Surrogate-model predictions

| formula | symmetry | system | method | remark | result |
|---|---|---|---|---|---|
| gallium(III) nitride (GaN) | - | vacant Ga site complexed with a S-on-N substitution | ML-predicted HSE06 | shallow levels aren't counted | transition level ε(+/0) measured from the VBM 1.01 eV |
| cubic scandium(III) oxide | Ia$\bar{3}$ | interstitial N complexed with a P-on-O substitution | ML-estimated HSE06 | shallow levels aren't counted | transition level ε(2+/0) measured from the VBM 2.97 eV |
| HfO2 | Pca21 | Nb on Hf's site next to W on Hf's site | ML-predicted HSE06 | shallow levels aren't counted | transition level ε(3-/4-) measured from the VBM 5.24 eV |
| diamond cubic Si | Fd-3m | interstitial Cu next to interstitial Fe | ML-estimated HSE06 | shallow levels aren't counted | transition level ε(+/0) measured from the VBM 0.92 eV |
| beta-gallia | - | Si-on-Ga substitution complexed with a Mo-on-Ga substitution | surrogate HSE06 | shallow levels aren't counted | transition level ε(4+/3+) measured from the VBM 1.1 eV |
| aluminium nitride (AlN) | - | Zn-on-Al substitution complexed with a Si-on-N substitution | ML-HSE06 | shallow levels aren't counted | transition level ε(5+/4+) measured from the VBM 0.01 eV |
| tetragonal strontium titanium oxide | - | Sc-on-Ti substitution complexed with a Mg-on-Sr substitution | estimated HSE06 | shallow levels aren't counted | acceptor ionization energy (0/-) 0.48 eV |
| gallium(III) arsenide (GaAs) | - | La-on-Ga substitution complexed with a Cu-on-Ga substitution | estimated HSE06 | shallow levels aren't counted | transition level ε(-/2-) measured from the VBM 0.55 eV |